Estimated by a model fitted to DFT

- ZrSi2-type HfGe2 (021)/orthorhombic LaInO3 (100) interface: ML-predicted r²SCAN+rVV10 (remark: this method failed a lab check: work of separation) work of separation (WoS) 1.25 J m-2